ML estimates for real and hypothetical materials (not simulated directly)

HPuO₆As (P1̄) was studied in ML-r2SCAN, where its effective mass of electrons equals 16.4 m0.

Within ML-r²SCAN+rVV10 with HSE06 band edges, the Li_{Zn} defect in ZnCdTe₂ (I4̄2d) (at the chemical potential limit most favorable to the defect) (remark: further charges may be stable) is found to have a midgap formation energy of -0.02 eV.